Estimates, from a fitted model

For each compound: ML-estimated band gap [eV]; ML-estimated polycrystalline bulk modulus [GPa]; ML-estimated formation enthalpy per atom [eV/atom]
Cu2CdGeSe2.4O1.6 | 1.58, 62, -0.73
K2SeI6 | 1.32, 14.0, -0.69
Cu1.222Ga5.187S1.1386Se6.4524 | 1.92, 57, -0.73
Cd3(SeCl)2 | 2.58, 35.8, -0.9
Li1.02Mn0.6Pd0.4O2 | 1.23, 112, -1.9
Na3LaNi2O6 (space group No. 12) | 0.85, 102, -1.9
BiSeCl | 1.52, 30.0, -0.67
ZnC2(SN)2 | 4.17, 14.4, 0.04
TlRbTe2 | 0.82, 17.1, -0.62
GaP0.76Sb0.24 | 1.76, 79, -0.42
TlHgAs3O6 | 2.75, 30.8, -1.1
Cs4VAsS6 | 1.97, 16.6, -1.2
Ca3FeSe4Br | 1.37, 40.7, -1.7
Sr5SiPdI2O7 | 2.27, 61, -2.7
Nd4Pb3S6O6 | 1.95, 74, -2.1
CaZrS2.4O0.6 | 2.45, 82, -2.4